Estimated by a model fitted to DFT

compound & symmetry & system & functional & remark & ε(+2/+1) referenced to the valence band edge [eV] \\
\hline
α-quartz SiO2 & P3221 & Ge substituting for Si adjacent to Ca substituting for Si & surrogate HSE06 & shallow levels aren't counted & 0.12 \\